crystal, space group, case, functional, κ_lat without phonon-isotope scattering [W/mK]
Mn4Sb2S7, P-1, at 300 K, ML-DFT-r2SCAN, 1.3